Estimates from a network trained on simulations for possibly hypothetical materials (not simulated directly):

| crystal | space group | functional | heat of formation [eV atom⁻¹] |
|---|---|---|---|
| MnCo3Al4 | P21/m | ML-r²SCAN | -0.40 |
| Na4Al2TaVO10 | Pm | ML-r²SCAN | -2.72 |
| PrSr3N5 (praseodymium strontium nitride) | R-3m | ML-r²SCAN | -0.82 |
| Tl4Zr | I4/m | ML-r²SCAN | -0.01 |
| GaGeSiAs | R3m | ML-r²SCAN | -0.18 |
| V-Co-Ga compound V3Co4Ga | P4/mmm | ML-r²SCAN | -0.23 |
| zirconium(IV) carbonate | Pa-3 | ML-r²SCAN+rVV10 | -2.16 |
| Na2Co(C3H2O3N3)4·6H2O | P-1 | ML-r²SCAN+rVV10 | -0.67 |
| Li4Hf9Sc3S16 (lithium hafnium scandium sulfide) | P21/c | ML-r²SCAN | -1.79 |
| Lu4TaC4 (lutetium tantalum carbide) | C2/m | ML-r²SCAN | -0.64 |
| C7H11NO3S | Cc | ML-r²SCAN+rVV10 | -0.31 |
| Ca2TiReO6 (calcium titanium rhenium oxide) | P21/c | ML-r²SCAN | -2.88 |
| ZrSc7Te4Se5 | R3 | ML-GGA-PBEsol | -1.46 |
| KGaAsPO7 | Pbam | ML-r²SCAN | -2.02 |
| Nb-V-Ni compound NbVNi2 | P4/mmm | ML-r²SCAN | -0.15 |
| Sr-In compound Sr5In3 | P63/mcm | ML-r²SCAN | -0.40 |